Crystal; Symmetry; Theory; Result
monoclinic Cu2ZnGeTe2S2; C2, No. 5; ML-r2SCAN; ε∞ (r2SCAN) 11.6
Sn2NI; C2/c; ML-HSE06; electronic dielectric constant 9.6
ZrNiPb half-Heusler; -; ML-r2SCAN; electronic dielectric constant 21.8
ThZr2V3F18; Pnma; ML-r2SCAN; electronic dielectric constant 2.68
monoclinic NaScF4; C2/m, No. 12; ML-r2SCAN; electronic dielectric constant 2.05
triclinic Zr2SiSnGe2O9; P-1, No. 2; ML-r²SCANh; electronic dielectric constant 4.26
Cs2HAuBr6; I4/mmm; ML-r²SCAN and r²SCAN+rVV10; electronic dielectric constant 4.89
monoclinic Rb2NaAgSe2; P2/c, No. 13; ML-r²SCAN and r²SCAN+rVV10; electronic dielectric constant 3.80